Machine-learning estimates for real and hypothetical materials (not first-principles results).

Calculations on KSrTl3Co12Ge2Pd5 in #1 with ML-r²SCAN yield an estimated band gap of 0.0 eV.